Approximate values: calculated results with some random noise added.

Approximate PBE0 puts the binding energy (positive if they attract) (C_O(+2) + S_O(0) → C_O–S_O(+2)) for the C_O–S_O center in monoclinic Ga2O3 (remark: the host may rearrange around C_O(+2)) at about 0.35 eV.
The partition energy (inside InAs less inside GaSb) obtained with approximate HSE06 hybrid DFT for the InAs/GaSb(001) heterojunction with an interfacial Cu interstitial (at a coverage of 1.33 × 10¹⁴ atoms cm⁻²) is -0.17 eV.
System: the Ge_Zr–F_i center in monoclinic ZrO2 (#14) (remark: Ge_Zr–F_i can rearrange into a lower defect); functional: approximate r2SCAN meta-GGA; transition level above valence band (-1/-3): about 3.39 eV.
The entry for substitutional P on the N site at the Al0.25Ga0.75N/GaN(0001) interface (at a coverage of 2.85 × 10¹⁴ atoms cm⁻²) records the approximate HSE06 hybrid DFT partition energy (inside Al0.25Ga0.75N less inside GaN) as about 0.39 eV.
The approximate HSE06 hybrid DFT prediction for the binding energy (positive if they attract) (between neutral defects) of the As_N–F_N center in wurtzite GaN (#186) is about 1.6 eV.
The entry for migration of the Ar interstitial in cuprite Cu2O (q = 0) records the approximate r2SCAN meta-GGA migration barrier (in all three dimensions) as 0.3 eV.
Within the approximate r2SCAN meta-GGA approximation, the binding energy (positive if they attract) (In_Ga(0) + v_As(-1) → In_Ga–v_As(-1)) for the In_Ga–V_As center in zinc-blende GaAs (#216) (remark: v_As can rearrange into a lower defect) takes the value about 0.5 eV.
The approximate HSE06 hybrid DFT migration barrier (in all three dimensions) for migration of the Zr interstitial in 3C-SiC (q = +2) (remark: If the spin changes on the way, to 2 unpaired electrons, the barrier in r2SCAN could be as low as 1.84 eV) is about 2.1 eV.
